Estimates, from a fitted model

For each compound: ML-estimated band gap [electronvolts]; ML-estimated enthalpy of formation from the elements [eV per atom]
Y(KSe)3 is 2.62, -1.69
Ce2.55Zr0.45MoO7 is 1.91, -3.33
Na3Ca3In0.25Ga0.75P4 is 1.79, -0.92
KRu0.96Re0.04O4 is 0.93, -1.22
Sr2ZnO2Rb2Se2 is 3.08, -2.02
LiNdSiS4 is 3.46, -1.62
Ba3W0.1Mo0.9NbO8.5 is 3.38, -2.96
Ba2Y0.98Er0.02NiO6 is 1.28, -2.60
CsCPbO3Cl0.06F0.94 is 4.15, -1.87
BaSm0.98K0.02CuS3 is 2.25, -1.93
Fe3CoO7 is 1.19, -1.47
CsAuI0.09Br2.91 is 1.52, -0.98
Mg1.23Ti0.77N2 is 2.19, -1.39
Sn0.36Ca0.64Se (Fm-3m) is 1.62, -1.54
orthorhombic Ba3Er2(AsS4)4 (Pbcn) is 2.42, -1.15
Ba0.1Yb0.9MnO3 is 1.46, -2.86